These calculated values have been blurred a little, so none is exact

polar orthorhombic HfO2, substitutional aluminum on the hafnium sublattice next to a tantalum atom occupying a hafnium site by approximate HSE06 -> location of ε(0/-1) above the valence band edge 5.06 eV
4H-SiC, P on Si's site next to a vacancy of Si by approximate HSE06 (remark: P_Si–v_Si can rearrange into a lower defect) -> ε(0/-1) above the valence band maximum 1.79 eV